Estimates, from a fitted model

# ML-estimated work function [electron volts]; ML-estimated volume per atom [Å³]; ML-estimated bulk modulus [GPa]; ML-estimated Debye temperature [K]; ML-estimated modulus of elasticity [GPa]
Al0.8742Mg0.0558B2 is 4.50 8.7 172 905 285
Sr0.52La0.48B6 is 2.63 10.1 170 848 342
As$_{2}$GeS$_{6}$ is 5.31 25 14.4 210 26.6
Nd$_{0.72}$Ca$_{0.28}$Ga$_{6}$ is 4.07 19.5 70 291 89
CdCuFSe is 5.34 16.6 69 215 58
Ba$_{2}$O is 2.34 41 15.9 124 15.7
CsFe$_{2}$P$_{2}$ is 1.55 21 48.5 325 88
Fe0.3Mo0.7 is 4.46 14.3 255 428 272
BiP is 4.44 26 43.8 184 59
Cs$_{0.1}$Rb$_{0.9}$ is 2.06 92 2.44 53.7 2.07
P$_{4}$S$_{11}$ is 5.16 25 10.0 209 20.4
O$_{6}$Yb is 5.53 14.5 25.1 243 37.1
Cd$_{8}$O$_{7}$S is 5.00 14.5 125 300 103
cubic PmTl (Fm$\bar{3}$m) is 3.48 28 54 151 51
Ba2AlTlTe5 (Pnma) is 4.71 36 25.6 150 34.5
Br$_{6}$PtRb$_{2}$ is 5.42 32 13.9 124 17.8